Formula	Symmetry	Theory	Predicted band gap with SOC [eV]
Cd3CrO6	P-1	ML-HSE06	2.60
Hg2W2O7 (mercury tungsten oxide)	P2/c	ML-HSE06	3.21
SnPt7Ge2Bi2	I4/mmm	ML-HSE06	0.00
Mg6TeS5	C2/m	ML-HSE06	2.65
SrCrTi(VO4)3	R-3	ML-r²SCAN+U	2.28
Ca6Ir5Sb (calcium iridium antimonide)	C2/m	ML-r²SCAN	0.00
CaAl3O5(OH)	Pna2_1	ML-HSE06	6.73
Mg6Ir5F (magnesium iridium fluoride)	Cmmm	ML-r²SCAN	0.00
Ba3Cu4Sn7 intermetallic	C2/m	ML-r²SCAN	0.00
AgPtAlO4 (silver platinum aluminum oxide)	Imma	ML-HSE06	2.60
Rh6AuCu	C2/m	ML-r²SCAN	0.00
Rb3LaCd3SbP3	P4/nmm	ML-r²SCAN+rVV10	0.29